Machine-learning estimates, not calculations

formula; functional; remark; interfacial work of separation [J/m2]
TaTe2(20-1) grown on HfRu(100); estimated r2SCAN+rVV10; -; 2.31
Y2C(0001) grown on RbLaO2(0001); estimated r2SCAN+rVV10; this method failed a lab check: work of separation; 0.27
Rb2S3(010) grown on PbTe(100); estimated r2SCAN+rVV10; -; 0.37
Ni3P(110) grown on CaS(100); estimated r2SCAN+rVV10; this method failed a lab check: work of separation; 1.06
Fe(110) on SrMoO4(001) (scheelite structure); estimated r2SCAN+rVV10; this method failed a lab check: a work of adhesion's change between two substrates; 1.18
RuAl(110) coating on Na2O(110) (antifluorite structure); estimated r2SCAN+rVV10; this method failed a lab check: a work of adhesion's change between two substrates; 1.33
KPrO2(10-14) grown on SrNb2O6(010); estimated r2SCAN+rVV10; -; 1
RuAl(100) grown on Rb2HgO2(001); estimated r2SCAN+rVV10; this method failed a lab check: work of separation; 0.48
Cr3C2(101) grown on Fe(110); estimated r2SCAN+rVV10; -; 4.89
Pnma PdSi(011) on I222 Ag2BaSnS4(010); estimated r2SCAN+rVV10; this method failed a lab check: work of separation; 1.04
LaH2(111) grown on PbTe(111); estimated r2SCAN+rVV10; this method failed a lab check: work of separation; 1.21
C2/m ZnV2O6(001) on P-3m1 CaMg2N2(0001); estimated r2SCAN+rVV10; -; 1.19
Ga(010) coating on Al-ended V2AlC(0001) (211 MAX structure); estimated r2SCAN+rVV10; this method has passed no lab check, and failed one on pairs that react; 2.07
In2Ge2O7(010) grown on Zn2V2O7(021); estimated r2SCAN+rVV10; -; 0.45
CoSi(110) grown on Ta5B6(010); estimated r2SCAN+rVV10; -; 3.7
Lu(10-10) grown on Ti(10-11); estimated r2SCAN+rVV10; -; 3.29